Estimated by a model fitted to DFT

ML-estimated r2SCAN+rVV10 predicts that Ta2C(0001) (P-3m1) deposited on MoO3(100) (Pnma) (remark: this method failed a lab check: work of separation) has a work of separation of 3.57 J/m².
ML-estimated r2SCAN+rVV10 gives the Li(110)–B-terminated MgB2(10−14) (aluminium diboride structure) interface (remark: this method has passed no lab check, and failed one on pairs that react) a work of separation of 1.96 J/m².
ML-estimated r2SCAN+rVV10 gives Zr5Te6(11-20) (P-3m1) deposited on InBi(001) (P4/nmm) a work of separation of 1.19 J/m².
ML-estimated r2SCAN+rVV10 predicts that PtSn2(110) (Fm-3m) deposited on RuO2(100) (P4_2/mnm) has a work of separation of 1.23 J/m².
ML-estimated r2SCAN+rVV10 gives the Pd(111)–RuB2(110) (ruthenium diboride structure) interface (remark: this method has passed no lab check, and failed one on pairs that react) a work of separation of 4.22 J/m².
ML-estimated r2SCAN+rVV10 predicts that Mo(110) (Im-3m) deposited on TaAs2(20-1) (C2/m) has a work of separation of 3.48 J/m².
ML-estimated r2SCAN+rVV10 gives the Sb(0001)–Nb2O5(110) (B-type pentoxide structure) interface (remark: this method failed a lab check: a work of adhesion's change between two substrates) a work of separation of 0.36 J/m².
ML-estimated r2SCAN+rVV10 predicts that HfTe2(0001) (P-3m1) deposited on Al4C3(0001) (R-3m) (remark: this method failed a lab check: work of separation) has a work of separation of 0.42 J/m².